A fitted model's guesses for real and hypothetical materials

We ran ML-r2SCAN on orthorhombic Ba₃Au₂Zn₉ in Immm and found that its resistivity × MFP, worst axis is 28.5 ×10⁻¹⁶ Ω m².
We ran ML-r2SCAN on monoclinic Ce₂FeSi₂ in C2/m and found that its resistivity × MFP, worst axis is 70 ×10⁻¹⁶ Ω m².
When Ca3Rh7Zn2 in R-3m is calculated with ML-r2SCAN, the resistivity × MFP, worst axis is 32.4 ×10⁻¹⁶ Ω m².
We ran ML-r2SCAN on rhombohedral Nb₂AgMg₁₆ in R3m and found that its resistivity × MFP, worst axis is 30.5 ×10⁻¹⁶ Ω m².
We ran ML-r2SCAN on monoclinic Al₄V₃NiPd₆ in Cm and found that its resistivity × MFP, worst axis is 37.9 ×10⁻¹⁶ Ω m².
We ran ML-r2SCAN on tetragonal VNi₂Pt in I-4m2 and found that its resistivity × MFP, worst axis is 13.2 ×10⁻¹⁶ Ω m².
We ran ML-r2SCAN on Sc2Al2Ge2C in I4/mmm and found that its resistivity × MFP, worst axis is 54 ×10⁻¹⁶ Ω m².
When tetragonal ErFe₈Al₄ in I4/mmm is calculated with ML-r2SCAN, the resistivity × MFP, worst axis is 18.5 ×10⁻¹⁶ Ω m².
We ran ML-r2SCAN on trigonal Ca₂YO₃ in P-3m1 and found that its resistivity × MFP, worst axis is 95 ×10⁻¹⁶ Ω m².
When tetragonal Ca₂MgSn₄Ge₃ in P-4m2 is calculated with ML-r2SCAN, the resistivity × MFP, worst axis is 63 ×10⁻¹⁶ Ω m².
We ran ML-r2SCAN on tetragonal Ba₂Pt₃Ga₅ in P4/mmm and found that its resistivity × MFP, worst axis is 43.2 ×10⁻¹⁶ Ω m².
We ran ML-r2SCAN on tetragonal Y₃Ni₁₂Ge in P4/mmm and found that its resistivity × MFP, worst axis is 33.9 ×10⁻¹⁶ Ω m².
When tetragonal MgNi₄Y₂ in P4₂/mnm is calculated with ML-r2SCAN, the resistivity × MFP, worst axis is 22.1 ×10⁻¹⁶ Ω m².
We ran ML-r²SCAN+rVV10 on monoclinic Y₆SnSb₂Te₃ in C2/m and found that its resistivity × MFP, worst axis is 27.3 ×10⁻¹⁶ Ω m².
We ran ML-r2SCAN on tetragonal Y₃ZrPd₁₂ in P4/mmm and found that its resistivity × MFP, worst axis is 25.0 ×10⁻¹⁶ Ω m².
We ran ML-r2SCAN on tetragonal Mn₂NiIr₉ in P4/mmm and found that its resistivity × MFP, worst axis is 13.0 ×10⁻¹⁶ Ω m².
When orthorhombic Mg₃MnIr₂ in Cmmm is calculated with ML-r2SCAN, the resistivity × MFP, worst axis is 30.9 ×10⁻¹⁶ Ω m².
When monoclinic Ca₃Ga₂Sn₄ in C2/m is calculated with ML-r2SCAN, the resistivity × MFP, worst axis is 94 ×10⁻¹⁶ Ω m².
When BaNiAg5 in P4/mmm is calculated with ML-r2SCAN, the resistivity × MFP, worst axis is 22.2 ×10⁻¹⁶ Ω m².
When orthorhombic Ni₂IrZn₈ in Cmmm is calculated with ML-r2SCAN, the resistivity × MFP, worst axis is 16.7 ×10⁻¹⁶ Ω m².
We ran ML-r2SCAN on tetragonal La₃HfZn₂ in P4/mmm and found that its resistivity × MFP, worst axis is 34.1 ×10⁻¹⁶ Ω m².
When tetragonal Nb₄ZnC₂As in P-4m2 is calculated with ML-r2SCAN, the resistivity × MFP, worst axis is 33.9 ×10⁻¹⁶ Ω m².
We ran ML-r2SCAN on hexagonal SrBaMg in P6₃/mmc and found that its resistivity × MFP, worst axis is 34.9 ×10⁻¹⁶ Ω m².
When tetragonal Dy₅Zn₂Sc in I4/mcm is calculated with ML-r2SCAN, the resistivity × MFP, worst axis is 40.8 ×10⁻¹⁶ Ω m².